Surrogate-model predictions for real and hypothetical materials (not first-principles results):

Crystal; Symmetry; Case; Theory; Remark; Result
BaTa6O16; Cm, no. 8; -; ML-r²SCAN; -; estimated E_gap 3.4 eV
Ca2N on Si(001), with segregated Se; -; -; ML-r2SCAN with HSE06 band edges; this method failed a lab check; electron barrier height 0.4 eV
germanium arsenide; Pbca, no. 61; vacancy on the Ge sublattice; ML-HSE06; further charges may be stable; acceptor level (0/-) above Ev 0.6 eV
LaAl3C3; Pnma; (101) surface; ML-r²SCAN; -; surface formation energy 1.4 J m⁻²
Mn3SbS2; Cm; -; ML-r²SCAN; -; estimated E_gap 0.0 eV
cubic ScPt(110)/hexagonal YSF(0001) interface, coincidence cell 2; -; -; ML-r2SCAN+rVV10 with HSE06 band edges; this method failed a lab check; electron barrier height 0.4 eV
amorphous Si33Te57Se10; -; -; an ML model of a learned potential; -; density 4.1 g/cm^3
Li2Mg2SiTeS4; Imm2; -; ML-r²SCAN; -; estimated E_gap 2.2 eV